the InAlP (In fraction 0.9375)/In0.25Al0.25Ga0.5As0.25Sb0.75 heterojunction, coherently strained to (001)-oriented InP was studied in ML-HSE06+SOC (remark: this method failed a lab check), where its valence band offset E_v(In0.9375Al0.0625P) − E_v(In0.25Al0.25Ga0.5As0.25Sb0.75) equals -1.09 eV.